Machine-learning estimates, not calculations

Compound	Space group	System	Method	Result
hexagonal gallium nitride	-	phosphorus replacing gallium neighboring interstitial gallium	ML-predicted HSE06	Eb for P(Ga)²⁺ + Ga(i)³⁺ ⇌ (P(Ga)–Ga(i))⁵⁺ (> 0 is attractive) -2.37 eV
monoclinic zirconia	P21/c, No. 14	tin replacing zirconium neighboring an oxygen vacancy	surrogate HSE06	Eb for EF at the CBM (> 0 is attractive) 0.91 eV
ceria (CeO2)	Fm-3m	F on O's site next to interstitial Li	ML-HSE06	Eb for F(O)¹⁺ + Li(i)¹⁺ ⇌ (F(O)–Li(i))²⁺ (> 0 is attractive) -0.01 eV
HfSiO4	I41/amd	vacancy of O next to interstitial vanadium (V, which isn't a vacancy)	surrogate HSE06	Eb for V(O)²⁺ + vanadium(i)³⁺ ⇌ (V(O)–vanadium(i))⁵⁺ (> 0 is attractive) -1.62 eV
rhombohedral lanthanum aluminate	R-3c, No. 167	selenium replacing oxygen neighboring an oxygen vacancy	estimated HSE06	Eb for Se(O)²⁺ + V(O)²⁺ ⇌ (Se(O)–V(O))⁴⁺ (> 0 is attractive) 0.33 eV
cubic cadmium telluride	-	nitrogen replacing tellurium neighboring tin replacing cadmium	ML-predicted HSE06	Eb for N(Te)¹⁻ + Sn(Cd)²⁺ ⇌ (N(Te)–Sn(Cd))¹⁺ (> 0 is attractive) 0.83 eV
zinc-blende indium phosphide	-	sulfur replacing phosphorus neighboring nickel in an interstitial position	ML-predicted HSE06	Eb for neutral defects (> 0 is attractive) 0.04 eV
monoclinic hafnium oxide	-	silver replacing hafnium neighboring tungsten replacing hafnium	ML-estimated HSE06	Eb for Ag(Hf)¹⁻ + W(Hf)²⁺ ⇌ (Ag(Hf)–W(Hf))¹⁺ (> 0 is attractive) 0.75 eV